Estimated by a model fitted to DFT

We ran ML-predicted r2SCAN+rVV10 on Os(0001) on CaSnO3(001) (orthorhombic perovskite structure) (remark: this method failed a lab check: a work of adhesion's change between two substrates) and found that its work of separation is 2.07 J m-2.
When I4/mmm Pt2Si(101) on Cmcm YGe3(001) is calculated with ML-predicted r2SCAN+rVV10, the work of separation is 2.65 J m-2.
We ran ML-predicted r2SCAN+rVV10 on the FeCo (110) (Pm-3m)/calcium (111) (Fm-3m) interface and found that its work of separation is 2.62 J m-2.
We ran ML-predicted r2SCAN+rVV10 on the Pm (0001) (P63/mmc)/iridium monosilicide (010) (Pnma) interface and found that its work of separation is 3.62 J m-2.
We ran ML-predicted r2SCAN+rVV10 on the titanium monosilicide (001) (Pnma)/Nb3Pt (111) (Pm-3n) interface and found that its work of separation is 4.25 J m-2.
We ran ML-predicted r2SCAN+rVV10 on I4/m Nb21S8(110) on C2/m In2Ge2O7(110) (remark: this method failed a lab check: work of separation) and found that its work of separation is 3.06 J m-2.
When the Y2BiO2 (001) (I4/mmm)/mercuric fluoride (100) (Fm-3m) interface is calculated with ML-predicted r2SCAN+rVV10 (remark: this method failed a lab check: work of separation), the work of separation is 3.88 J m-2.
We ran ML-predicted r2SCAN+rVV10 on the molybdenum (110) (Im-3m)/Pt2B (0001) (P63/mmc) interface and found that its work of separation is 5.03 J m-2.
We ran ML-predicted r2SCAN+rVV10 on I4/mmm MoSi2(101) on Fddd TiGe2(010) and found that its work of separation is 2.61 J m-2.
We ran ML-predicted r2SCAN+rVV10 on P-3m1 Sb2Te(0001) on F-43m AlP(111)A (remark: this method failed a lab check: work of separation) and found that its work of separation is 0.86 J m-2.
We ran ML-predicted r2SCAN+rVV10 on the dirhodium phosphide (100) (Fm-3m)/Gd3BiO3 (100) (C2/m) interface (remark: this method failed a lab check: work of separation) and found that its work of separation is 2.9 J m-2.
We ran ML-predicted r2SCAN+rVV10 on the silver subfluoride (01-11) (P-3m1)/LaPd3 (100) (Pm-3m) interface and found that its work of separation is 2.33 J m-2.
We ran ML-predicted r2SCAN+rVV10 on I4/mmm TaNi2(110) on R-3m RbErS2(10-14) (remark: this method failed a lab check: work of separation) and found that its work of separation is 1.51 J m-2.
We ran ML-predicted r2SCAN+rVV10 on the sodium (110) (Im-3m)/yttrium dodecaboride (110) (Fm-3m) interface and found that its work of separation is 1.51 J m-2.
We ran ML-predicted r2SCAN+rVV10 on the xenon (110) (Fm-3m)/bismuth diselenide (100) (C2/m) interface and found that its work of separation is 0.19 J m-2.
When Zn(0001) on Mo-ended Mo3Si(001) (A15 structure) is calculated with ML-predicted r2SCAN+rVV10 (remark: this method has passed no lab check, and failed one on pairs that react), the work of separation is 2.98 J m-2.